Estimates for ideal, clean interfaces

Q: What does surrogate r²SCAN+rVV10 give for P63/mmc Nd(0001) on C2/m TaSb2(10-1)?
A: The work of separation W_sep is 2.07 J m⁻².

Q: What does surrogate r²SCAN+rVV10 give for P42/mnm IrO2(101) on P63/m Nb3Se4(11-20)?
A: The work of separation W_sep is 1.49 J m⁻².

Task: estimate the surrogate r²SCAN+rVV10 result for Cmcm ZrGe2(010) on I41/a BaMoO4(112) (remark: this method failed a lab check: work of separation).
Answer: work of separation W_sep 1.41 J m⁻²

Q: What does surrogate r²SCAN+rVV10 give for Cmcm ZrGe2(010) on Pna21 MgGeN2(010) (remark: this method failed a lab check: work of separation)?
A: The work of separation W_sep is 2.68 J m⁻².

Q: What does surrogate r²SCAN+rVV10 give for orthorhombic YGe3(001)/cubic Co2MnSi(111)?
A: The work of separation W_sep is 3.74 J m⁻².

Task: estimate the surrogate r²SCAN+rVV10 result for CuZn(110)/Al-ended 211 MAX-structured Ta2AlC(0001) (remark: this method has passed no lab check, and failed one on pairs that react).
Answer: work of separation W_sep 2.82 J m⁻²

Task: estimate the surrogate r²SCAN+rVV10 result for rhombohedral CuRhO2(01-12)/rhombohedral LiRhO2(10-14).
Answer: work of separation W_sep 2.51 J m⁻²

Task: estimate the surrogate r²SCAN+rVV10 result for cubic Mo3Si(110)/cubic YSe(100).
Answer: work of separation W_sep 2.64 J m⁻²

Task: estimate the surrogate r²SCAN+rVV10 result for cubic PbTiO3(100)/cubic KCl(100).
Answer: work of separation W_sep 0.41 J m⁻²

Task: estimate the surrogate r²SCAN+rVV10 result for orthorhombic ZnSiN2(100)/trigonal BaMg2Sb2(10-11).
Answer: work of separation W_sep 1.31 J m⁻²

Q: What does surrogate r²SCAN+rVV10 give for hexagonal ZnO(11-20)/cubic C(110)?
A: The work of separation W_sep is 1.6 J m⁻².

Q: What does surrogate r²SCAN+rVV10 give for I4/mmm ZrH2(101) on I4/mmm In(001)?
A: The work of separation W_sep is 1.65 J m⁻².

Task: estimate the surrogate r²SCAN+rVV10 result for Pm-3m ScAl3(110) on P4/mmm CuAu(001).
Answer: work of separation W_sep 3.62 J m⁻²

Q: What does surrogate r²SCAN+rVV10 give for RuAl(110)/TaN-ended TaN(11−21) (ε-TaN type) (remark: this method has passed no lab check, and failed one on pairs that react)?
A: The work of separation W_sep is 3.38 J m⁻².

Task: estimate the surrogate r²SCAN+rVV10 result for hexagonal Nb2AlC(0001)/monoclinic TaAs2(20-1).
Answer: work of separation W_sep 3.92 J m⁻²

Q: What does surrogate r²SCAN+rVV10 give for cubic V(100)/cubic ZnGa2O4(100) (remark: this method failed a lab check: work of separation)?
A: The work of separation W_sep is 3.75 J m⁻².